Values estimated by a neural network for real and hypothetical materials (not calculations):

[ML-RPBE] AuCa2Sr3(130) surface in Immm: adsorption energy of CH3 by RPBE = 0.36 eV